| Formula | Symmetry | Functional | E_f [eV atom⁻¹] |
|---|---|---|---|
| La9Y3Ag7Ge16Pd21 | C2/m | ML-r²SCAN | -0.79 |
| CaCdS2 | R-3m | ML-r2SCAN+rVV10 | -1.60 |
| NdFe4Sn2Ge4 | I-42m | ML-r²SCAN | -0.08 |
| WCo5Au4 | P4/mmm | ML-r²SCAN | 0.18 |
| Gd8Ga7BO24 | P-1 | ML-r2SCAN+rVV10 | -3.04 |
| Li12Fe4SbO3(HPO4)3(PO4)4(OH) | P1 | ML-r2SCAN+U | -2.27 |
| Nb3MoRu | C2/m | ML-r2SCAN+rVV10 | -0.21 |
| Ca4H3Cl8F | C2/m | ML-r2SCAN+rVV10 | -2.30 |
| Ca15Zn15Si2Pt3 | I-4m2 | ML-r²SCAN | -0.45 |
| CaSe2 | P-3m1 | ML-r2SCAN+D4 | -1.33 |
| LaPaO4 | R-3m | ML-HSE06 | -3.80 |
| BaCoO2 | Cmmm | ML-HSE06 | -1.97 |